| crystal | space group | system | theory | remark | result |
|---|---|---|---|---|---|
| I4/mmm Bi<sub>2</sub>O<sub>2</sub>Se(101) with a C2/c Bi<sub>2</sub>Ti<sub>4</sub>O<sub>11</sub>(100) overlayer | - | - | ML-r2SCAN+rVV10 | this method failed a lab check | ideal work of separation 0.59 J/m^2 |
| orthorhombic In<sub>2</sub>Zr | #63 | (010) surface | an ML model of the study of adsorption in HSE06+D4 (starting from r2SCAN's structures) | - | energy of adsorption of sulfur from D4-corrected HSE06 -2.00 eV |
| FrAlH4 | I41/amd | - | ML-HSE06 | - | predicted band gap 5.47 eV |
| amorphous Si6S62Se32 | - | - | ML-r2SCAN+rVV10 | a learned potential made the glass | Young's modulus E 10.6 GPa |